ML-r²SCAN predicts that melt-quenched amorphous zinc tungsten oxide (Zn0.88W0.12O1.24) (remark: a learned potential made the glass) has a low-frequency dielectric constant of 14.2. ML-r²SCAN predicts that Al alloyed with Ba (T = 800 K) has a grain boundary segregation free energy of -2.21 eV.